# Machine-learning estimates for real and hypothetical materials

ML-r2SCAN and r2SCAN+rVV10 run on Ba2GeS4 in P21/m finished: static k value = 12.0